Output of a DFT surrogate for materials that may not exist (not simulated directly):

According to an ML model of a dielectric-dependent hybrid + spin-orbit coupling, the BaHf0.25Ti0.75O3–SrHfO3 heterointerface, pseudomorphic on PrScO3(001) (remark: this method failed a lab check) has a barrier height for holes going from BaHf0.25Ti0.75O3 to SrHfO3 of 0.6 eV.
At the ML model of a dielectric-dependent hybrid + spin-orbit coupling level, the BiAlO3–AgSbO3 heterointerface, pseudomorphic on CaTiO3(001) (remark: this method failed a lab check) shows a barrier height for holes going from BiAlO3 to AgSbO3 of 0.1 eV.